Machine-learning estimates, not calculations

## P6<sub>3</sub>/mmc titanium silicon carbide (10-12)/I4/mmm TaNi<sub>2</sub>(001) stack
ML-r2SCAN+rVV10 results
ideal work of separation: 4.38 J/m2